Surrogate-model predictions

4H-SiC, pair made of hydrogen in an interstitial position and vanadium incorporated on the carbon sublattice | ML-predicted HSE06 hybrid DFT | pair binding energy (neutral pair from neutral constituents, positive = bound) 2.33 eV
baddeleyite-type HfO$_2$, nearest-neighbor Li$_{\mathrm{i}}$–Vac$_{\mathrm{O}}$ pair | ML-estimated HSE06 hybrid DFT (remark: shallow levels aren't counted) | acceptor ionization energy (0/1-) 5.16 eV
rhombohedral LaAlO3 [R-3c], In on La's site next to Si on O's site | ML-estimated HSE06 hybrid DFT | pair binding energy (n-type limit, E$_F$ = E$_c$, positive = bound) 0.94 eV
GaAs, nearest-neighbor Nb$_{\mathrm{Ga}}$–C$_{\mathrm{Ga}}$ pair | estimated HSE06 hybrid DFT | pair binding energy (C$_{\mathrm{Ga}}^{1+}$ + Nb$_{\mathrm{Ga}}^{0}$ -> (C$_{\mathrm{Ga}}$–Nb$_{\mathrm{Ga}}$)$^{1+}$, positive = bound) 0.27 eV
Si, nearest-neighbor Cr$_{\mathrm{i}}$–N$_{\mathrm{Si}}$ pair | surrogate HSE06 hybrid DFT | pair binding energy (N$_{\mathrm{Si}}^{1-}$ + Cr$_{\mathrm{i}}^{1+}$ -> (N$_{\mathrm{Si}}$–Cr$_{\mathrm{i}}$)$^{0}$, positive = bound) 1.89 eV
AlN, nearest-neighbor Zr$_{\mathrm{Al}}$–Mn$_{\mathrm{Al}}$ pair | ML-HSE06 hybrid DFT (remark: shallow levels aren't counted) | acceptor ionization energy (0/1-) 4.87 eV
beta-Ga$_2$O$_3$, nearest-neighbor Cr$_{\mathrm{i}}$–Mo$_{\mathrm{Ga}}$ pair | estimated HSE06 hybrid DFT | pair binding energy (Mo$_{\mathrm{Ga}}^{2+}$ + Cr$_{\mathrm{i}}^{2+}$ -> (Mo$_{\mathrm{Ga}}$–Cr$_{\mathrm{i}}$)$^{4+}$, positive = bound) -1.29 eV
ZnO, nearest-neighbor Na$_{\mathrm{i}}$–Na$_{\mathrm{Zn}}$ pair | ML-estimated HSE06 hybrid DFT | pair binding energy (Na$_{\mathrm{Zn}}^{1-}$ + Na$_{\mathrm{i}}^{1+}$ -> (Na$_{\mathrm{Zn}}$–Na$_{\mathrm{i}}$)$^{0}$, positive = bound) 0.74 eV
α-quartz SiO2 [P3221], Hf on Si's site next to interstitial Cr | estimated HSE06 hybrid DFT | pair binding energy (n-type limit, E$_F$ = E$_c$, positive = bound) 0.96 eV
GaN, nearest-neighbor Mn$_{\mathrm{Ga}}$–Fe$_{\mathrm{Ga}}$ pair | estimated HSE06 hybrid DFT | pair binding energy (Fe$_{\mathrm{Ga}}^{0}$ + Mn$_{\mathrm{Ga}}^{1-}$ -> (Fe$_{\mathrm{Ga}}$–Mn$_{\mathrm{Ga}}$)$^{1-}$, positive = bound) 0.22 eV
baddeleyite (ZrO$_2$), nearest-neighbor N$_{\mathrm{i}}$–Cl$_{\mathrm{O}}$ pair | ML-estimated HSE06 hybrid DFT (remark: shallow levels aren't counted) | charge-state transition level (2+/0) referenced to the VBM 2.35 eV
ZnTe, interstitial antimony diffusion, q=+3 | ML-estimated HSE06 hybrid DFT | migration barrier 1.19 eV
ordered Hf$_{0.5}$Zr$_{0.5}$O$_2$ [Pc], nearest-neighbor Ga$_{\mathrm{Hf}}$–Fe$_{\mathrm{Hf}}$ pair, an ordered alloy | ML-estimated HSE06 hybrid DFT (remark: shallow levels aren't counted) | donor ionization energy (1+/0) 4.87 eV
InGaZnO$_4$ [P2/m], nearest-neighbor Se$_{\mathrm{O}}$–Sc$_{\mathrm{In}}$ pair, an ordered alloy | surrogate HSE06 hybrid DFT | pair binding energy (Sc$_{\mathrm{In}}^{0}$ + Se$_{\mathrm{O}}^{0}$ -> (Sc$_{\mathrm{In}}$–Se$_{\mathrm{O}}$)$^{0}$, positive = bound) -0.03 eV
2H-WSe$_2$ [P6$_3$/mmc], nearest-neighbor Na$_{\mathrm{i}}$–Sn$_{\mathrm{W}}$ pair | ML-predicted HSE06 hybrid DFT | pair binding energy (Sn$_{\mathrm{W}}^{1-}$ + Na$_{\mathrm{i}}^{1+}$ -> (Sn$_{\mathrm{W}}$–Na$_{\mathrm{i}}$)$^{0}$, positive = bound) 0.42 eV
rutile TiO$_2$ [P4$_2$/mnm], nearest-neighbor Be$_{\mathrm{i}}$–Nb$_{\mathrm{Ti}}$ pair | surrogate HSE06 hybrid DFT | pair binding energy (Nb$_{\mathrm{Ti}}^{1+}$ + Be$_{\mathrm{i}}^{2+}$ -> (Nb$_{\mathrm{Ti}}$–Be$_{\mathrm{i}}$)$^{3+}$, positive = bound) -0.03 eV
Cu$_2$O [Pn$\bar{3}$m], nearest-neighbor H$_{\mathrm{i}}$–Co$_{\mathrm{i}}$ pair | ML-predicted HSE06 hybrid DFT | pair binding energy (Co$_{\mathrm{i}}^{1+}$ + H$_{\mathrm{i}}^{0}$ -> (Co$_{\mathrm{i}}$–H$_{\mathrm{i}}$)$^{1+}$, positive = bound) 0.78 eV
α-quartz GeO$_2$ [P3$_1$21], interstitial tellurium diffusion, q=+1 | surrogate r2SCAN meta-GGA | migration barrier 0.75 eV
bixbyite In$_2$O$_3$ [Ia$\bar{3}$], nearest-neighbor Fe$_{\mathrm{In}}$–F$_{\mathrm{O}}$ pair | surrogate HSE06 hybrid DFT | pair binding energy (F$_{\mathrm{O}}^{1+}$ + Fe$_{\mathrm{In}}^{0}$ -> (F$_{\mathrm{O}}$–Fe$_{\mathrm{In}}$)$^{1+}$, positive = bound) 0.06 eV
hexagonal BN, nearest-neighbor Si$_{\mathrm{N}}$–C$_{\mathrm{B}}$ pair | surrogate HSE06 hybrid DFT | pair binding energy (n-type limit, E$_F$ = E$_c$, positive = bound) 1.5 eV
MgO [Fm-3m], Ni on Mg's site next to Re on Mg's site | ML-HSE06 hybrid DFT (remark: shallow levels aren't counted) | charge-state transition level (1-/2-) under the CBM 0.51 eV
CaF2 [Fm-3m], interstitial C next to interstitial O | ML-predicted HSE06 hybrid DFT | pair binding energy (neutral pair from neutral constituents, positive = bound) 3.3 eV
α-Al2O3 [R-3c], Be on Al's site next to Fe on Al's site | ML-HSE06 hybrid DFT | pair binding energy (neutral pair from neutral constituents, positive = bound) 0.75 eV
AlAs [F-43m], S migration by the interstitial mechanism, zinc-blende, charge 0 | estimated r2SCAN meta-GGA | migration barrier 1.3 eV